Learned estimates of DFT results for known or invented materials

ML-r²SCAN+U run on CuFe2(As2O7)2 (P21/c) (remark: without LO-TO splitting) finished: maximum zone-center phonon frequency (no LO-TO splitting) = 972 1/cm
ML-HSE06 hybrid DFT run on layered hexagonal MoMgN2, Li dopant on a Mg site (remark: further charges may be stable) finished: (0/-) defect level above the top of the valence band = 0.01 eV
ML-r2SCAN meta-GGA run on Al6Zn (No. 63) finished: plasma frequency ωp = 9.44 eV
ML-r2SCAN meta-GGA run on Nb2CrGe2 (C2/m) finished: E_form = -0.32 eV atom⁻¹